Surrogate-model predictions

According to ML-estimated DFT-r2SCAN, diffusion of interstitial As in rhombohedral YOF (q=+3) has a migration barrier of 1.8 eV. According to estimated DFT-HSE06, boron replacing copper complexed with tellurium replacing oxygen in cubic Cu2O (dicopper oxide) in Pn-3m (remark: shallow levels aren't counted) has a transition level above valence band (+1/0) of 1.16 eV. At the surrogate DFT-HSE06 level, the H_i-P_O complex in C-type Y2O3 (remark: shallow levels aren't counted) shows a transition level above valence band (+2/0) of 2.22 eV. At the estimated DFT-HSE06 level, the Se_O-N_O complex in wurtzite ZnO in P63mc, hexagonal shows a binding energy (positive if they attract) (between neutral defects) of 0.22 eV. According to surrogate DFT-r2SCAN, diffusion of interstitial F in zinc-blende ZnS (q=+1) has a migration barrier of 1.36 eV. According to surrogate DFT-HSE06, Sn migration by the interstitial mechanism in Si2N2O in Cmc21 (orthorhombic, charge 0) has a migration barrier of 0.83 eV. At the estimated DFT-HSE06 level, the Li_i-Lu_Sr complex in antiferrodistortive TiSrO3 shows a binding energy (positive if they attract) (Lu_Sr(+1) + Li_i(+1) → Lu_Sr–Li_i(+2)) of -0.06 eV. At the estimated DFT-HSE06 level, Cl on O's site next to interstitial Co in α-Al2O3 in R-3c shows a binding energy (positive if they attract) (Cl_O(+1) + Co_i(-1) → Cl_O–Co_i(0)) of 1.16 eV. According to ML-estimated DFT-HSE06, the Cu_i-C_Zn complex in ZnTe in F-43m, cubic has a binding energy (positive if they attract) (C_Zn(-2) + Cu_i(+1) → C_Zn–Cu_i(-1)) of 1.5 eV. According to surrogate DFT-HSE06, B on Ga's site next to B on Ga's site in wurtzite GaN in P63mc has a binding energy (positive if they attract) (B_Ga(0) + B_Ga(0) → B_Ga–B_Ga(0)) of -0.05 eV. At the surrogate DFT-r2SCAN level, the Cd–vacancy pair moving on the Si sublattice in diamond-cubic Si (q=-1) shows a migration barrier of 1.65 eV. According to estimated DFT-HSE06, Al on C's site next to P on Si's site in 3C-SiC in F-43m (remark: shallow levels aren't counted) has a transition level above valence band (+2/+1) of 0.35 eV. According to surrogate DFT-HSE06, the S_O-K_Be complex in wurtzite BeO in P63mc, hexagonal (remark: shallow levels aren't counted) has a transition level above valence band (-1/-3) of 9.36 eV. According to estimated DFT-r2SCAN, Lu migration by the interstitial mechanism in In2O3 in Ia-3 (bixbyite, charge +3) has a migration barrier of 1.84 eV. According to estimated DFT-HSE06, the In_Sn-Cu_Sn complex in α-SnO in P4/nmm, tetragonal (remark: shallow levels aren't counted) has a transition level above valence band (0/-1) of 0.34 eV. According to ML-DFT-HSE06, the O_i-Cd_Ga complex in β-Ga2O3 in C2/m, monoclinic has a binding energy (positive if they attract) (Cd_Ga(0) + O_i(+1) → Cd_Ga–O_i(+1)) of 0.54 eV. According to ML-estimated DFT-HSE06, the K_i-Vac_In complex in zinc-blende InP in F-43m, cubic has a binding energy (positive if they attract) (v_In(-1) + K_i(+1) → v_In–K_i(0)) of 0.87 eV. At the ML-DFT-r2SCAN level, diffusion of interstitial C in monoclinic ZrO2 (q=+2) shows a migration barrier of 1.35 eV. According to ML-predicted DFT-HSE06, the Na_Al-Na_Al complex in wurtzite AlN (remark: shallow levels aren't counted) has a transition level above valence band (+2/+1) of 0 eV. According to surrogate DFT-r2SCAN, diffusion of interstitial Hf in bixbyite Sc2O3 (q=0) has a migration barrier of 1.98 eV. According to ML-predicted DFT-HSE06, a vacancy of Hf next to a vacancy of Hf in monoclinic HfO2 in P21/c has a binding energy (positive if they attract) (v_Hf(-2) + v_Hf(-1) → v_Hf–v_Hf(-3)) of 1.54 eV. At the ML-predicted DFT-r2SCAN level, diffusion of interstitial Co in zinc-blende AlAs (q=+1) shows a migration barrier of 0.61 eV. According to estimated DFT-HSE06, the Vac_W-La_W complex in tungstenite (WS2) in P63/mmc, hexagonal (remark: shallow levels aren't counted) has a transition level above valence band (+1/0) of 0.19 eV. At the ML-DFT-HSE06 level, the Hf_Ge-B_Si complex in zinc-blende Si0.5Ge0.5 in F-43m, cubic (an ordered alloy) shows a binding energy (positive if they attract) (between neutral defects) of 0.27 eV.